Machine-learning estimates, not calculations

niobium arsenide (103) [I4_1md]/Co2FeAl(111) [Fm-3m] interface
functional: estimated r²SCAN+rVV10
work of interfacial separation: 3.32 J/m²

TiAlN2(110) [P4/mmm] [rock salt (100)]/gold(100) [Fm-3m] interface
functional: estimated r²SCAN+rVV10
work of interfacial separation: 1.9 J/m²

C2/c Pd5B2(201) on Pm-3m TbZn(110)
functional: estimated r²SCAN+rVV10
work of interfacial separation: 3.32 J/m²

LaMg(110) [Pm-3m]/cesium oxide (10-14) [R-3m] interface
functional: estimated r²SCAN+rVV10
remark: this method failed a lab check: work of separation
work of interfacial separation: 0.91 J/m²

tantalum(110) [Im-3m]/hafnium tritelluride (001) [P2_1/m] interface
functional: estimated r²SCAN+rVV10
work of interfacial separation: 2.11 J/m²

LaGa2(10-12) [P6/mmm]/manganese dioxide (100) [P4_2/mnm] interface
functional: estimated r²SCAN+rVV10
remark: this method failed a lab check: work of separation
work of interfacial separation: 2.82 J/m²

iron(110) [Im-3m]/TaRu(111) [P4/mmm] interface
functional: estimated r²SCAN+rVV10
work of interfacial separation: 4.4 J/m²

lutetium(10-11) [P6_3/mmc]/titanium aluminum carbide 312 (0001) [P6_3/mmc] interface
functional: estimated r²SCAN+rVV10
work of interfacial separation: 3.07 J/m²

thorium monotelluride (100) [Pm-3m]/calcium cyanamide (01-12) [R-3m] interface
functional: estimated r²SCAN+rVV10
remark: this method failed a lab check: work of separation
work of interfacial separation: 0.93 J/m²

chromium(110) [Im-3m]/Zr5Al3C(10-11) [P6_3/mcm] interface
functional: estimated r²SCAN+rVV10
work of interfacial separation: 3 J/m²

P4/mbm V3B2(201) on Fm-3m Ba2MgWO6(110)
functional: estimated r²SCAN+rVV10
remark: this method failed a lab check: work of separation
work of interfacial separation: 1.9 J/m²

copper monotelluride (001) [Pmmn]/NaMgAs(001) [P4/nmm] interface
functional: estimated r²SCAN+rVV10
remark: this method failed a lab check: work of separation
work of interfacial separation: 0.35 J/m²

Cc Cu2GeSe3(010) on Cmc21 ZrGeTe4(010)
functional: estimated r²SCAN+rVV10
work of interfacial separation: 0.34 J/m²

I4/m Nb4N5(001) on Cmce P(010)
functional: estimated r²SCAN+rVV10
remark: this method failed a lab check: work of separation
work of interfacial separation: 0.86 J/m²

YPt3(110) [Pm-3m]/CoGa(110) [Pm-3m] interface
functional: estimated r²SCAN+rVV10
work of interfacial separation: 4.1 J/m²

Tl(0001) on SiC(110) (zinc blende structure)
functional: estimated r²SCAN+rVV10
remark: this method failed its lab check
work of separation (WoS): 1.22 J/m²

PrCd(111) [Pm-3m]/yttrium dihydride (111) [Fm-3m] interface
functional: estimated r²SCAN+rVV10
work of interfacial separation: 1.24 J/m²

dinickel boride (101) [I4/mcm]/pentatungsten trisilicide (110) [I4/mcm] interface
functional: estimated r²SCAN+rVV10
work of interfacial separation: 5.23 J/m²

Pd5B2(201) [C2/c]/PtCoO2(11-20) [R-3m] interface
functional: estimated r²SCAN+rVV10
work of interfacial separation: 2.46 J/m²

LuMg(111) [Pm-3m]/PrCd(111) [Pm-3m] interface
functional: estimated r²SCAN+rVV10
work of interfacial separation: 2.42 J/m²

Zr3O(10-11) [R-3c]/bismuth oxychloride (001) [P4/nmm] interface
functional: estimated r²SCAN+rVV10
remark: this method failed a lab check: work of separation
work of interfacial separation: 1.02 J/m²

niobium(110) [Im-3m]/MgSe2(110) [Pa-3] interface
functional: estimated r²SCAN+rVV10
remark: this method failed a lab check: work of separation
work of interfacial separation: 3.42 J/m²

Cr(110) on B-ended NbB2(0001) (aluminium diboride structure)
functional: estimated r²SCAN+rVV10
remark: this method has passed no lab check, and failed one on pairs that react
work of separation (WoS): 4.87 J/m²

copper(100) [Fm-3m]/yttrium tetraboride (001) [P4/mbm] interface
functional: estimated r²SCAN+rVV10
work of interfacial separation: 3.12 J/m²

InGa3N4(010) [Cm] [wurtzite (11-20)]/thulium oxyiodide (001) [P4/nmm] interface
functional: estimated r²SCAN+rVV10
work of interfacial separation: 0.42 J/m²

Cmcm YGe(001) on Fm-3m CaS(100)
functional: estimated r²SCAN+rVV10
remark: this method failed a lab check: work of separation
work of interfacial separation: 0.92 J/m²

Pm-3m TmTl(111) on P63mc BeO(0001)A
functional: estimated r²SCAN+rVV10
remark: this method failed a lab check: work of separation
work of interfacial separation: 2.26 J/m²

Fm-3m Co2MnAl(100) on Pm-3m PrCd(110)
functional: estimated r²SCAN+rVV10
work of interfacial separation: 2.84 J/m²

F-43m SiC(110) on C2/c ZnSiO3(110)
functional: estimated r²SCAN+rVV10
work of interfacial separation: 2.26 J/m²

R-3m NiBr2(0001) on Cmce P(010)
functional: estimated r²SCAN+rVV10
work of interfacial separation: 0.26 J/m²

Fm-3m Ca(111) on C2/m Y2Si2O7(110)
functional: estimated r²SCAN+rVV10
remark: this method failed a lab check: work of separation
work of interfacial separation: 1.1 J/m²

cesium(110) [Im-3m]/strontium cyanamide (11-20) [R-3m] interface
functional: estimated r²SCAN+rVV10
remark: this method failed a lab check: work of separation
work of interfacial separation: 0.46 J/m²